{"compound": "amorphous GeN0.19S1.71 on an InGaAs2 substrate", "method": "ML-r2SCAN with hybrid band edges", "remark": "a learned potential made the glass; this method failed a lab check", "conduction band offset (Ge1S1.71N0.19 relative to InGaAs2) [eV]": 2.0}
{"compound": "P-3m1 La2O3(01-11) on Pnma PbCl2(001)", "method": "ML-r2SCAN+rVV10 with HSE06 band edges", "ΔE_v (La2O3 relative to PbCl2) [eV]": 0.6}
{"compound": "BaZrSb2O6", "space_group": "P-3m1, No. 164", "method": "ML-r2SCANh", "electronic part of the relative permittivity (ε_el)": 3.6}
{"compound": "NbSe2/1L TiS3", "method": "ML-r2SCAN+rVV10 with HSE06 band edges", "remark": "this method failed a lab check", "n-type Schottky barrier [eV]": 0.8}
{"compound": "AlNiW8C6", "space_group": "P63/mmc, No. 194", "method": "ML-r²SCAN", "room-temperature resistivity [μΩ cm]": 53}
{"compound": "Pd2TlTe3 (2L)", "method": "ML-r2SCAN+rVV10", "remark": "this method failed a lab check", "interfacial work of separation [J m⁻²]": 0.59}
{"compound": "Mn6As2Te3", "space_group": "P3m1, No. 156", "system": "Mn vacancy", "method": "ML-r2SCAN with HSE06 band edges", "remark": "further charges may be stable", "donor level (+1/0) above E_v [eV]": 0.1}
{"compound": "BaPdCuSn2", "space_group": "I-4m2, No. 119", "method": "ML-r²SCAN", "predicted E_gap [eV]": 0.0}